Surrogate-model predictions

## CuAu-type InGaAs2, complex of substitutional Ca on the Ga sublattice and a V_Ga vacancy, an ordered alloy
surrogate HSE06 results
binding energy (positive if they attract) (Ca_Ga(-1) + v_Ga(-1) → Ca_Ga–v_Ga(-2)): 0.19 eV